## Fm-3m Pt(100) on P63/mmc La(0001)
ML-r²SCAN+rVV10 results
shortest distance across: 2.7 Å

## P42/n Zr3Ge(100) on Cmcm TiSi2(010)
ML-r²SCAN+rVV10 results
shortest distance across: 2.5 Å

## AgAlSe2(110)/SnO2(100) stack
ML-r²SCAN+rVV10 results
shortest distance across: 1.7 Å

## Au(100)/Ru(0001) stack
ML-r²SCAN+rVV10 results
shortest distance across: 2.7 Å